# Surrogate-model predictions for real and hypothetical materials

Calculations on Ba3Ti4Ta4O21 (Cmcm) with ML-r2SCAN yield a formation energy of -3.32 eV per atom.